Values estimated by a neural network for real and hypothetical materials (not first-principles results)

We ran ML-r2SCAN+rVV10 with HSE06 band edges on the fluorite CaF2(111)/rutile CoF2(100) heterointerface and found that its Ev(CaF2) - Ev(CoF2) is -2.60 eV.
When Zn2Si2O5 in P1, No. 1 is calculated with ML-r2SCAN+U+rVV10, the bulk modulus is 48.4 GPa.
When the a-Nd2Si2O7/GaN interface is calculated with ML-r2SCAN with hybrid band edges (remark: a learned potential made the glass; this method failed a lab check; 4f levels left out), the CBO (Nd2Si2O7 relative to GaN) is 2.67 eV.
We ran ML-PBEsol on Nb3Ta2C4 in C2/m, No. 12 and found that its shear modulus is 168 GPa.
We ran ML-r2SCAN+rVV10 on Cs3Mg3Si6Ir6Pd in Cm and found that its bulk modulus is 44.3 GPa.
We ran ML-r2SCAN on a v_H^{0} center in VOHF in R3m, No. 160 (H-rich) and found that its defect formation enthalpy ΔHf is 0.89 eV.
We ran ML-r2SCAN on Mg2Ca2BrClF6 in P-1, No. 2 and found that its hole effective mass is 3.8 mₑ.
We ran ML-r2SCAN on the (211) surface of Au3AlO2 in Pmna and found that its electron work function is 5.68 eV.
When Ti2Ca3O7 in I4/mmm, No. 139 is calculated with ML-r2SCAN, the hole effective mass is 2.04 mₑ.
When cupric tungstate in P-1, No. 2 is calculated with ML-r2SCAN, with HSE06's ε∞, the static dielectric constant is 12.0.
When interstitial H in Sc2Mo3O12 in Pbcn is calculated with ML-DD-RSH-CAM (remark: further charges may be stable), the (0/+) charge transition level above the VBM is 5.37 eV.
When Si-Al-Y-O glass (cation ratio Si:Al:Y = 51:25:24) is calculated with an ML model of a learned potential, the density ρ is 3.10 g/cm3.
We ran an ML model of a dielectric-dependent hybrid + SOC on the interface of β-(Al0.625Ga0.375)2O3 with β-(Al0.25Ga0.75)2O3, pseudomorphic on β-Al0.75Ga1.25O3(001) (remark: this method failed a lab check) and found that its Ec(β-Al0.5Ga1.5O3) - Ec(β-Al1.25Ga0.75O3) is -0.77 eV.
When a V_Ga^{0} center in NbGa3Cu3Si2O14 in P321, No. 150 (Ga-rich) is calculated with ML-r2SCAN, the defect formation enthalpy ΔHf is 8.36 eV.
We ran ML-r2SCAN+rVV10 on tantalum-germanium-antimony-selenium glass (32 at.% Ta, 21 at.% Ge, 11 at.% Sb and 36 at.% Se) (remark: a learned potential made the glass) and found that its formation energy is -0.39 eV atom⁻¹.
When amorphous Ni58La31Mg11 oxynitride with 43% N is calculated with ML-r2SCAN+rVV10 (remark: a learned potential made the glass), the density ρ is 5.83 g/cm3.
When a V_N center in C13H16N2O3Pd in P-1, No. 2 is calculated with ML-DD-RSH-CAM (remark: further charges may be stable), the (0/+) charge transition level above the VBM is 1.28 eV.
We ran ML-r2SCAN on IrBa3O6 in R-3, No. 148 and found that its optical permittivity ε_opt is 5.06.
When Tl3Mg4Rb3F14 in P21/m, No. 11 is calculated with ML-r2SCAN, the predicted band gap is 4.71 eV.
When Al25.8B11.1La7.6O33.3N22.2 glass is calculated with ML-r2SCAN (remark: a learned potential made the glass), the zero-frequency dielectric constant is 11.7.
When Zr-Nb-La-O glass (cation ratio Zr:Nb:La = 53:42:5) is calculated with ML-r2SCAN (remark: a learned potential made the glass), the zero-frequency dielectric constant is 23.5.
When BiSnInO5 in I23, No. 197 is calculated with ML-r2SCANh, the optical permittivity ε_opt is 4.49.
When Tl2SrS4 in I422, No. 97 is calculated with ML-r2SCAN, the shear modulus is 16.3 GPa.
We ran ML-r2SCAN on the Ta–a-HfSiO4 interface (remark: a learned potential made the glass) and found that its ideal work of separation with unrelaxed surfaces is 2.49 J m⁻².